Surrogate-model predictions for real and hypothetical materials (not simulated directly).

Task: estimate the ML-HSE06 + spin-orbit coupling result for an InAs/CdS0.25Se0.625Te0.125 heterostructure (substrate: Si0.75Ge0.25(001)) (remark: this method failed a lab check).
Answer: electron barrier from the first layer into the second 0.10 eV

Q: What does ML-HSE06 + spin-orbit coupling give for a MgSeTe (31.25% Te)/ZnMgTe (75% Zn) heterostructure (substrate: InP(001)) (remark: this method failed a lab check)?
A: The electron barrier from the first layer into the second is 0.31 eV.

Q: What does ML-HSE06 + spin-orbit coupling give for GaAs0.9375P0.0625/In0.3125Ga0.6875As0.125P0.875 on GaAs(001) (remark: this method failed a lab check)?
A: The electron barrier from the first layer into the second is 0.17 eV.

Task: estimate the ML-HSE06 + spin-orbit coupling result for a CdSeTe (25% Te)/ZnMgTe (37.5% Zn) heterostructure (substrate: InAs(001)) (remark: this method failed a lab check).
Answer: electron barrier from the first layer into the second 1.46 eV

Task: estimate the ML-HSE06 + spin-orbit coupling result for GaAs0.3125Sb0.6875/In0.5625Ga0.4375As0.8125P0.1875 on InAs(001) (remark: this method failed a lab check).
Answer: electron barrier from the first layer into the second -0.39 eV

Q: What does ML-HSE06 + spin-orbit coupling give for an In0.1875Al0.25Ga0.5625As/CdMgS (12.5% Cd) heterostructure (substrate: Si0.25Ge0.75(001)) (remark: this method failed a lab check)?
A: The electron barrier from the first layer into the second is 0.21 eV.

Task: estimate the ML-HSE06 + spin-orbit coupling result for a ZnS0.25Se0.4375Te0.3125/In0.5Al0.5As0.375P0.625 heterostructure (substrate: InP(001)) (remark: this method failed a lab check).
Answer: electron barrier from the first layer into the second 0.12 eV

Q: What does ML-HSE06 + spin-orbit coupling give for a HgCdS (6.25% Hg)/InGaAs (25% In) heterostructure (substrate: In0.5Ga0.5P(001)) (remark: this method failed a lab check)?
A: The electron barrier from the first layer into the second is 0.35 eV.

Q: What does ML-HSE06 + spin-orbit coupling give for an In0.125Al0.8125Ga0.0625Sb/AlGaSb (6.25% Al) heterostructure (substrate: InAs0.4375P0.5625(001)) (remark: this method failed a lab check)?
A: The electron barrier from the first layer into the second is -0.08 eV.

Task: estimate the ML-HSE06 + spin-orbit coupling result for In0.8125Ga0.1875P/In0.6875Al0.125Ga0.1875As on InP(110) (remark: this method failed a lab check).
Answer: electron barrier from the first layer into the second -0.18 eV

Task: estimate the ML-HSE06 + spin-orbit coupling result for Hg0.5625Zn0.4375S/In0.5Al0.5As0.125P0.875 on Ge(110) (remark: this method failed a lab check).
Answer: electron barrier from the first layer into the second 0.99 eV

Q: What does ML-HSE06 + spin-orbit coupling give for In0.1875Al0.8125As/Al0.125Ga0.875As0.375Sb0.625 on AlAs0.75P0.25(110) (remark: this method failed a lab check)?
A: The electron barrier from the first layer into the second is 0.05 eV.